A fitted model's guesses for real and hypothetical materials.

When Sr4Li4CaY2Hf3Se16 [R3m] is calculated with ML-DFT (r2SCAN), the electron effective mass m* is 0.52 mₑ.
When a (11-20)-oriented surface of Bi2 Hf6 Ni1 [P-62m] is calculated with an ML model of the study of adsorption in HSE06 (starting from r2SCAN's structures), the HSE06 adsorption energy of H is -1.38 eV.
We ran ML-DFT (r2SCAN) on a (101)-oriented surface of C1 Cr1 Y1 [P42/mmc] and found that its E_ads(H) from r2SCAN is -1.12 eV.
When an O vacancy defect in Ba1 Ge3 Hf1 O9 [P-6c2] is calculated with ML-hybrid DFT (HSE06) (remark: further charges may be stable), the E(−/0) - E_VBM is 5.13 eV.